Machine-learning estimates for materials that may not exist (not simulated directly).

ML-r²SCAN with HSE06 band edges run on monoclinic Bi4Ti3O12, vanadium on the Ti site (remark: further charges may be stable) finished: (-/0) thermodynamic transition level above the valence band edge = 2.83 eV
ML-r²SCAN+rVV10 run on Ag(111) on top of CaNb2O6(010) (remark: this method failed a lab check) finished: work of separation = 0.66 J m⁻²
ML-r2SCAN run on Mg2VO4Cl in Pbcm finished: hole effective mass = 3.6 m₀
ML-r²SCAN+rVV10 with HSE06 band edges run on Pnma LaLuO3(100) on P21/c LaTaO4(001) finished: VBO (LaLuO3 relative to LaTaO4) = 0.17 eV
ML-r2SCAN run on Cs3TmF6 in C2/m finished: electron band mass = 0.49 m₀
ML-r²SCAN+rVV10 with HSE06 band edges run on ScPtSb(110) on top of CsN3(112) finished: VBO (ScPtSb relative to CsN3) = 3.95 eV
an ML model of a dielectric-dependent hybrid + spin-orbit coupling run on β-AlxIn1−xGaO3 (x = 0.5)–β-(AlxGa1−x)2O3 (x = 0.75) heterointerface, coherently strained to (010)-oriented β-Ga2O3 (remark: this method failed a lab check) finished: VBO (β-Al0.5In0.5GaO3 relative to β-Al1.5Ga0.5O3) = 0.35 eV
ML-HSE06 run on TlSnSe in R-3m, No. 166 finished: predicted band gap = 0.00 eV
ML-r2SCAN run on crystalline MoV on amorphous Al2O3 with 2 O/nm² between them (remark: a learned potential made the glass) finished: rigid work of separation = 2.29 J m⁻²
ML-r²SCAN+rVV10 run on Zn3TeO4Se2 in P4mm, No. 99 finished: predicted band gap = 0.04 eV
ML-r²SCAN+rVV10 with HSE06 band edges run on LaAsTe(100) on top of GeO2(001) [I-42d], lattice match 2 finished: VBO (LaAsTe relative to GeO2) = 4.58 eV
ML-r2SCAN run on YbCu4Al8 (111) surface in I4/mmm, No. 139 finished: surface energy per unit area = 1.33 J m⁻²
ML-r²SCAN with HSE06 band edges run on CdZnS2 in P-4m2, No. 115, interstitial H (H_i), growth conditions most conducive to defect formation (remark: further charges may be stable) finished: energy of defect formation with the Fermi level at the gap centre = 1.47 eV
ML-r2SCAN run on amorphous Ta52N48 (remark: a learned potential made the glass; the modulus is about 15% above a fully relaxed glass's) finished: modulus of elasticity in tension = 231 GPa
ML-r2SCAN run on Al4V3Pb3Se2S10 in P-4, No. 81 finished: electron band mass = 6.2 m₀
ML-r2SCAN run on Ta8Co in I4/mmm, No. 139 finished: shear modulus of elasticity = 64 GPa